Task: estimate the ML-r²SCAN result for AlSb(001) covered by Ta2AlC.
Answer: interface energy 1.28 J m-2

Task: estimate the ML-r²SCAN result for TiH2 on Ga2AsSb(001).
Answer: interface energy 0.98 J m-2

Q: What does ML-r²SCAN give for ZrIr2 on InGaP2(001)?
A: The interface energy is 0.35 J m-2.

Task: estimate the ML-r²SCAN result for N-terminated diamond(001) covered by NiSb2.
Answer: interface energy 3.93 J m-2